Machine-learning estimates, not calculations

Within ML-estimated r²SCAN+rVV10, Fm3̄m Pd(111) on top of F4̄3m GaAs(111)A (remark: this method failed a lab check: work of separation) is found to have a work of separation of 2.5 J/m².
F4̄3m GaAs(110) on top of Pbca PdSe₂(001) was studied in ML-estimated r²SCAN+rVV10, where its work of separation equals 0.4 J/m².
I4/mmm Gd₂BiO₂(101) on top of P6̄m2 MoP(101̄1) was studied in ML-estimated r²SCAN+rVV10, where its work of separation equals 1.9 J/m².
P6̄m2 TaN(101̄0) on top of P6₃/mmc InSe(0001) was studied in ML-estimated r²SCAN+rVV10 (remark: this method failed a lab check: work of separation), where its work of separation equals 0.3 J/m².
Fm3̄m Pt(111) on top of Pmn2₁ WTe₂(001) was studied in ML-estimated r²SCAN+rVV10, where its work of separation equals 1.4 J/m².
Pm3̄m BaSnO₃(100) on top of Fm3̄m CaTe(100) was studied in ML-estimated r²SCAN+rVV10, where its work of separation equals 0.9 J/m².
Within ML-estimated r²SCAN+rVV10, P6/mmm LaZn₅(0001) on top of Pm3̄m TiIr₃(100) is found to have a work of separation of 4.5 J/m².
Within ML-estimated r²SCAN+rVV10, P6₃/mcm Ta₅N₆(0001) on top of P6/mmm ScB₂(101̄1) is found to have a work of separation of 3 J/m².
Fm3̄m LaH₂(111) on top of Fd3̄m LiGa(111) was studied in ML-estimated r²SCAN+rVV10, where its work of separation equals 0.9 J/m².
Within ML-estimated r²SCAN+rVV10, P6/mmm VB₂(101̄1) on top of P6₃/mmc Ti₃SiC₂(0001) is found to have a work of separation of 4.7 J/m².
Within ML-estimated r²SCAN+rVV10, Fm3̄m LaSe(100) on top of Pm3̄m YPt₃(100) is found to have a work of separation of 3.5 J/m².
P6₃/mmc Os(0001) on top of R3̄m MgB₉N(0001) was studied in ML-estimated r²SCAN+rVV10 (remark: this method failed a lab check: work of separation), where its work of separation equals 5.1 J/m².